Estimates, from a fitted model

Columns: ML-estimated band-gap energy [electron volts]; ML-estimated polycrystalline bulk modulus [GPa]
PdHg3(SCl2)2, 2.15 24.0
Al0.05Ga0.95As, 1.48 74
ErSb3SnZn, 0.25 57
Ba3Mg4Cd2Sn3S15, 2.70 40.3
GaAs0.99N0.01, 1.31 74
iron gallium lead selenide (Fe6Ga2PbSe11), 0.65 40.9
Mo0.11W0.89S1.44Se0.56, 1.91 58
Rb4BiAs3Te7, 0.46 18.9
cerium gadolinium scandium oxide (Ce0.3Gd0.7ScO3), 3.74 174
Cu3Pb2In3Se7.99S0.01, 1.21 37.6
POBr, 4.01 11.0
Na2Ge0.9Sn0.1S2, 2.40 26.5
GaAs0.98O0.02, 1.30 75
MoO1.57Se0.43, 1.42 127
YSr6Nb5O20, 4.18 127
molybdenum hafnium sulfide (MoHfS4), 1.05 49.6
Bi2Se1.3Te1.7, 0.23 40.0
LaTeBO2 (Cmc2_1, No. 36), 2.82 40.6
zinc magnesium gallium oxide (Zn0.75Mg0.25Ga2O4), 4.61 190
gadolinium lutetium oxide (GdLuO3) (Pnma, No. 62), 5.80 157
Ga0.95In0.05PO4, 6.69 40.5
Na2Si2Hg3Te8, 1.29 22.2
PtCrO3, 1.31 249
cadmium vanadium oxide (Cd0.92V0.08O), 2.52 139